Estimates, from a fitted model

For each compound: ML-estimated dielectric constant; ML-estimated Young's modulus [gigapascals]; ML-estimated highest phonon frequency [cm⁻¹]
Ca2Mg0.9Ni0.1WO6 is 17.4, 208, 848
WO2Br2 is 10.3, 42.0, 950
FeSiF7 is 5.6, 61, 820
Ta0.33Nb0.67AgO3 (tantalum niobium silver oxide) is 347, 168, 815
Ba3Ni2Br3Cl7 is 8.5, 35.7, 286
Sn2MgAg2F12 is 5.9, 49.0, 648
Bi3BrO6 is 28.9, 64, 688
TmH5Se2O8 is 7.6, 46.3, 2251
Gd6TeS12 is 17.6, 84, 376
Fe2AgBr5 is 6.8, 21.2, 235
Li6V2IrO9 (lithium vanadium iridium oxide) is 10.1, 122, 833
Sr3YAl3F18 is 7.5, 83, 661
CaIF is 8.3, 36.2, 343
Ba2Mg0.94Zn0.06WO6 is 18.5, 198, 815
Dy4Ge3O12 is 10.6, 144, 851
CdZrO3 is 19.8, 168, 653